# ML estimates for materials that may not exist (not simulated directly)

Interstitial H (H_i) in hexagonal lithium borocarbide in P63/mmc was studied in ML-r2SCAN, against HSE06's band edges, where its deepest defect energy level (above the VBM or below the CBM, whichever is closer) equals 0.313 eV.

Within ML-r2SCAN+rVV10, against HSE06's band edges, interstitial B in Sn2SiO6 in P21 is found to have a deepest defect energy level (above the VBM or below the CBM, whichever is closer) of 0.83 eV.

Within ML-r2SCAN, against HSE06's band edges, interstitial Na (Na_i) in arsenopyrite-type iridium pernitride is found to have a deepest defect energy level (above the VBM or below the CBM, whichever is closer) of 0.162 eV.

Within ML-r2SCAN, against HSE06's band edges, interstitial H (H_i) in orthorhombic HfSnO4 in Cmmm is found to have a deepest defect energy level (above the VBM or below the CBM, whichever is closer) of 0.324 eV.

Within ML-r2SCAN+rVV10, against HSE06's band edges, interstitial H in TbCuS2 in P21/c (remark: 4f levels left out) is found to have a deepest defect energy level (above the VBM or below the CBM, whichever is closer) of 0.90 eV.

Interstitial H (H_i) in hexagonal LiCaP in P63mc was studied in ML-r2SCAN, against HSE06's band edges, where its deepest defect energy level (above the VBM or below the CBM, whichever is closer) equals 0.62 eV.

Ga on Cd's site in Cu2CdGeS4 in Pmn21 was studied in ML-r2SCAN, against HSE06's band edges, where its deepest defect energy level (above the VBM or below the CBM, whichever is closer) equals 0.293 eV.

As replacing Te (As_Te) in rhombohedral ScSb3Te6 in R-3m was studied in ML-r2SCAN+rVV10, against HSE06's band edges, where its deepest defect energy level (above the VBM or below the CBM, whichever is closer) equals 0.140 eV.

Within ML-r2SCAN, against HSE06's band edges, As replacing Se (As_Se) in cubic Be4Se3S in P-43m is found to have a deepest defect energy level (above the VBM or below the CBM, whichever is closer) of 1.36 eV.

Interstitial Be in CsK2Au3Sb2 in R-3m was studied in ML-r2SCAN+rVV10, against HSE06's band edges, where its deepest defect energy level (above the VBM or below the CBM, whichever is closer) equals 0.409 eV.

Pb on Bi's site in Bi4Te3S3 in Pmc21 was studied in ML-r2SCAN+rVV10, against HSE06's band edges, where its deepest defect energy level (above the VBM or below the CBM, whichever is closer) equals 0.243 eV.

Na on Sr's site in SrGeO3 in Pm-3m was studied in ML-r2SCAN, against HSE06's band edges, where its deepest defect energy level (above the VBM or below the CBM, whichever is closer) equals 0.366 eV.